A fitted model's guesses (not calculations):

With ML-r2SCAN meta-GGA, we obtain for the (201) surface of GeSe2 (P21/c) an E_surf of 0.13 J/m2.

Calculations on Ni9Se2S4 (Aea2) with ML-r2SCAN meta-GGA yield a bulk modulus K of 117 GPa.